Rough figures, taken from calculations and perturbed at random.

At the approximate r2SCAN+rVV10 with HSE06 band edges level, the conduction band offset ΔEc (positive if lower in SnS₂) for a BN/SnS₂ heterobilayer is about 4.0 eV.
The entry for Si₁₋ₓGeₓ (x = 0.96875)/AlAs₁₋ₓSbₓ (x = 0.25), (110) orientation, at the in-plane lattice constant of Ge records the approximate HSE06 + SOC valence band offset ΔEv (positive if lower in AlAs₀.₇₅Sb₀.₂₅) as 0.66 eV.
For reference, the approximate r2SCAN+rVV10 with HSE06 band edges conduction band offset ΔEc (positive if lower in Mo₀.₅W₀.₅Se₂) for a BN/MoₓW₁₋ₓSe₂ (x = 0.5) heterobilayer is 2.88 eV.
The predicted ideal work of separation for Au(111) bonded to NaTaO₃(001) (orthorhombic perovskite type) (remark: this method failed a lab check: a work of adhesion's change between two substrates), using approximate r2SCAN+rVV10, is 1.21 J m⁻².
We report the approximate DFT-HSE06 transition level ε(2-/3-) measured from the VBM for a substitutional Mg impurity at the Si site complexed with a substitutional B impurity at the C site in 4H-silicon carbide (remark: B_C–Mg_Si can rearrange into a lower defect) as 3.3 eV.
In the case of H at an interstitial site complexed with a substitutional Hf impurity at the Y site in cubic yttria (Ia-3, no. 206), the transition level ε(2+/0) measured from the VBM from approximate PBE0 is 3.9 eV.
The predicted metastable transition level ε(5+/4+) measured down from the CBM for a substitutional Si impurity at the Hf site complexed with a substitutional C impurity at the O site in polar orthorhombic hafnia (Pca2₁, no. 29), using approximate DFT-HSE06, is 4.80 eV.
Based on approximate HSE06 + SOC, the change in electron Schottky barrier height for S in a void on the film side of the a-Ti₀.₅₀Si₀.₅₀/Si interface (sample 6, site 3, coordinated by 1 Ti and 4 Si) is estimated at 0.0 eV.
If approximate r2SCAN+rVV10 with HSE06 band edges is used for Fm-3m MgO(100) on P63/mmc MoTe2(0001), the resulting valence band offset ΔEv (positive if lower in MoTe₂) is about -1.1 eV.
For Se substituting for Si in atomic plane 3 of the interface between amorphous Ti₀.₃₃(Si,Ge)0.67 and Si₀.₅Ge₀.₅ (site 2, coordinated by 1 Ge and 3 Si, sample 4), the E_seg (bulk → site) at the approximate HSE06 (VASP, unrelaxed) level of theory is about -0.10 eV.
In approximate DFT-HSE06, the metastable transition level ε(3-/4-) measured from the VBM associated with a substitutional Sr impurity at the Zr site complexed with a substitutional C impurity at the O site in monoclinic zirconium dioxide is about 3.63 eV.
When vacancy-assisted diffusion of substitutional N on O sites in rutile stannic oxide (charge state +1) is treated with approximate DFT-r2SCAN, the highest transition-state energy among solute hops is about 1.97 eV.
In this work, the ΔE_seg (Si₀.₇₅Ge₀.₂₅ bulk → interface) for Se_Ge or Se_Si at the Si₀.₇₅Ge₀.₂₅/Si(001) interface (at a coverage of 1.69 × 10¹⁴ atoms cm⁻²) (remark: the alloy is an ordered stand-in) at the approximate DFT-HSE06 level is about 0.00 eV.
Q: What is the approximate DFT-r2SCAN ΔE_seg (Si₀.₅Ge₀.₅ bulk → interface) for an interstitial O atom at the Si₀.₅Ge₀.₅-on-Si(001) interface (at a coverage of 0.84 × 10¹⁴ atoms cm⁻²) (remark: the alloy is an ordered stand-in)? A: 0.1 eV.
In the approximate HSE06 + SOC description of the phosphorus dopant replacing silicon at site 1 of atomic plane 4 (coordinated by 4 Si) at the interface between silicon and amorphous Co₀.₅₀Si₀.₅₀, sample 1, the change in electron Schottky barrier height is about -0.41 eV.
Based on approximate r2SCAN+rVV10, the work of adhesion W_adh for rigid separation for monolayer PdSe₂ on a TiTe₂ electrode is estimated at about 0.1 J m⁻².
Approximate r2SCAN+rVV10 with HSE06 band edges conduction band offset ΔEc (positive if lower in HfSeS) for a PtTe₂/HfSeS heterobilayer (remark: unreliable, as it has next to no gap): about 0.59 eV.
Next is B for Si in plane 4 (site 1, with 4 Si as neighbours) at a contact of amorphous Ti0.50Si0.50 on Si, sample 5, where approximate r2SCAN (Ansatz, on VASP's structure) puts the E_seg (bulk → site) at -1.02 eV.
